{"compound": "In53Ti13Se34 glass (at.%)", "method": "ML-r²SCAN with HSE06's shift", "remark": "a learned potential made the glass; this method failed a lab check", "estimated band gap energy by the Tauc method [eV]": 0.91}
{"compound": "(HfO2)0.53(TeO2)0.47 glass", "method": "ML-r²SCAN with HSE06's shift", "remark": "a learned potential made the glass; this method failed a lab check", "estimated band gap energy by the Tauc method [eV]": 3.91}
{"compound": "(SnO2)0.606(Y2O3)0.143(WO3)0.251 glass", "method": "ML-r²SCAN with HSE06's shift", "remark": "a learned potential made the glass; this method failed a lab check", "estimated band gap energy by the Tauc method [eV]": 3.79}
{"compound": "(ZnO)0.45(TeO2)0.41(WO3)0.14 glass", "method": "ML-r²SCAN with HSE06's shift", "remark": "a learned potential made the glass; this method failed a lab check", "estimated band gap energy by the Tauc method [eV]": 3.83}
{"compound": "amorphous Al58Zn37Ta5 oxynitride with 5% N", "method": "ML-r²SCAN with HSE06's shift", "remark": "a learned potential made the glass; this method failed a lab check", "estimated band gap energy by the Tauc method [eV]": 4.10}
{"compound": "(B2O3)0.504(Al2O3)0.15(SiO2)0.23(Y2O3)0.115 glass", "method": "ML-r²SCAN with HSE06's shift", "remark": "a learned potential made the glass; this method failed a lab check", "estimated band gap energy by the Tauc method [eV]": 6.87}
{"compound": "(Al2O3)0.29(MgO)0.529(ZrO2)0.181 glass", "method": "ML-r²SCAN with HSE06's shift", "remark": "a learned potential made the glass; this method failed a lab check", "estimated band gap energy by the Tauc method [eV]": 5.47}
{"compound": "P0.64Ba0.36O1.215N0.496 glass", "method": "ML-r²SCAN with HSE06's shift", "remark": "a learned potential made the glass; this method failed a lab check", "estimated band gap energy by the Tauc method [eV]": 5.34}
{"compound": "Ge4As18Te21Se57 glass (at.%)", "method": "ML-r²SCAN with HSE06's shift", "remark": "a learned potential made the glass; this method failed a lab check", "estimated band gap energy by the Tauc method [eV]": 1.19}
{"compound": "As33Sb34Te33 glass (at.%)", "method": "ML-r²SCAN with HSE06's shift", "remark": "a learned potential made the glass; this method failed a lab check", "estimated band gap energy by the Tauc method [eV]": 0.45}
{"compound": "amorphous Al64B22Si14 oxynitride with 42% N", "method": "ML-r²SCAN with HSE06's shift", "remark": "a learned potential made the glass; this method failed a lab check", "estimated band gap energy by the Tauc method [eV]": 4.97}
{"compound": "(SiO2)0.765(B2O3)0.176(CaO)0.059 glass", "method": "ML-r²SCAN with HSE06's shift", "remark": "a learned potential made the glass; this method failed a lab check", "estimated band gap energy by the Tauc method [eV]": 7.70}
{"compound": "amorphous Ti53Nb24Zn13Sn10 oxide", "method": "ML-r²SCAN with HSE06's shift", "remark": "a learned potential made the glass; this method failed a lab check", "estimated band gap energy by the Tauc method [eV]": 4.03}
{"compound": "amorphous Si38Se42Ge20", "method": "ML-r²SCAN with HSE06's shift", "remark": "a learned potential made the glass; this method failed a lab check", "estimated band gap energy by the Tauc method [eV]": 1.39}
{"compound": "(ZrO2)0.794(HfO2)0.148(Li2O)0.058 glass", "method": "ML-r²SCAN with HSE06's shift", "remark": "a learned potential made the glass; this method failed a lab check", "estimated band gap energy by the Tauc method [eV]": 5.16}
{"compound": "(SiO2)0.41(ZrO2)0.3(HfO2)0.29 glass", "method": "ML-r²SCAN with HSE06's shift", "remark": "a learned potential made the glass; this method failed a lab check", "estimated band gap energy by the Tauc method [eV]": 5.59}